Y₄PtTe₃ (#65) | ML-DFT-r2SCAN | elastic constant (C11) 111 GPa
TiAl₂Co₂B₄O₁₃ (#1) | ML-r2SCAN+U | elastic constant (C11) 370 GPa
Sr₅Tl₃ (#140) | ML-DFT-r2SCAN | elastic constant (C11) 37 GPa
Sr₆Ag₂NS (#14) | ML-DFT-r2SCAN | elastic constant (C11) 53 GPa
YPd5Cu2 (I4/mmm) | ML-DFT-r2SCAN | elastic constant (C11) 213 GPa
Y2PtCuAl4 (Amm2) | ML-DFT-r2SCAN | elastic constant (C11) 170 GPa
Ba₂PO₃N (#71) | ML-DFT-r2SCAN | elastic constant (C11) 149 GPa
Sc₅As₄Au (#87) | ML-DFT-r2SCAN | elastic constant (C11) 170 GPa
GdRuSn₂ (#83) | ML-r2SCAN+rVV10 | elastic constant (C11) 160 GPa
Ta₂V₆In₂B₄Os (#225) | ML-DFT-r2SCAN | elastic constant (C11) 370 GPa
Ca2MnSiO6 (I4/mmm) | ML-r2SCAN+U | elastic constant (C11) 399 GPa
SrBiPdO₄ (#107) | ML-r2SCAN+U | elastic constant (C11) 190 GPa